Estimated by a model fitted to DFT

3C-SiC, vacancy on the silicon site beside a F_Si substitution | ML-predicted HSE06 | defect-pair binding energy for F_Si(0) + v_Si(-1) → F_Si–v_Si(-1) 2 eV